Crystal & Theory & Remark & Schottky barrier height for electrons [eV] \\
\hline
NiSb on GaN(000-1) & ML-r2SCAN with HSE06 band edges & this method failed a lab check & 1.17 \\
AlGaN$_2$(10-10)–ScAs interface & ML-r2SCAN with HSE06 band edges & this method failed a lab check & 1.88 \\
3C-SiC(001)–Fe$_3$Sn interface & ML-r2SCAN with HSE06 band edges & this method failed a lab check & 0.42 \\
diamond(110)–Nb$_3$In interface & ML-r2SCAN with HSE06 band edges & this method failed a lab check & 4.40 \\
ZnO(000-1)–Ir$_2$P interface & ML-r2SCAN with HSE06 band edges & this method failed a lab check & 0.26 \\
3C-SiC(110)–Pt$_7$Cu interface & ML-r2SCAN with HSE06 band edges & this method failed a lab check & 0.66 \\
AlGaN$_2$(000-1)–RuO$_2$ interface & ML-r2SCAN with HSE06 band edges & this method failed a lab check & 3.13 \\
Ni3B on AlSb(110) & ML-r2SCAN with HSE06 band edges & this method failed a lab check & 0.89 \\
H-terminated diamond(111)–Ti$_3$Cu$_4$ interface & ML-r2SCAN with HSE06 band edges & this method failed a lab check & 4.57 \\
GaSb(110)–Ti$_2$Pd interface & ML-r2SCAN with HSE06 band edges & this method failed a lab check & 0.26 \\
InGaP$_2$(001)–Au$_3$In interface & ML-r2SCAN with HSE06 band edges & this method failed a lab check & 1.05 \\
SiGe(001)–YCu$_5$ interface & ML-r2SCAN with HSE06 band edges & this method failed a lab check & 0.38 \\
O-terminated diamond(001)–ScCu interface & ML-r2SCAN with HSE06 band edges & this method failed a lab check & 3.54 \\
4H-SiC(000-1)–HfGe$_2$ interface & ML-r2SCAN with HSE06 band edges & this method failed a lab check & 1.50 \\
InGaP$_2$(001)–TaPd$_2$ interface & ML-r2SCAN with HSE06 band edges & this method failed a lab check & 0.82 \\
InGaP$_2$(110)–Ti$_5$Sn$_3$ interface & ML-r2SCAN with HSE06 band edges & this method failed a lab check & 0.79 \\
V3B2 on InGaP2(001) & ML-r2SCAN with HSE06 band edges & this method failed a lab check & 0.76 \\
GaP(110)–Pt$_3$Si interface & ML-r2SCAN with HSE06 band edges & this method failed a lab check & 1.31 \\
N-terminated diamond(110)–Nb$_2$AlC interface & ML-r2SCAN with HSE06 band edges & this method failed a lab check & 2.50 \\
α-FeSi2 on ZnO(000-1) & ML-r2SCAN with HSE06 band edges & this method failed a lab check & -0.04 \\
Ca5Ag3 on InAlAs2(001) & ML-r2SCAN with HSE06 band edges & this method failed a lab check & 0.11 \\
ZnS(001)–MoPt$_2$Si$_3$ interface & ML-r2SCAN with HSE06 band edges & this method failed a lab check & 1.54 \\
VNi3 on AlGaAs2(110) & ML-r2SCAN with HSE06 band edges & this method failed a lab check & 0.82 \\
AlGaSb$_2$(001)–Zr$_2$Ag interface & ML-r2SCAN with HSE06 band edges & this method failed a lab check & 0.35 \\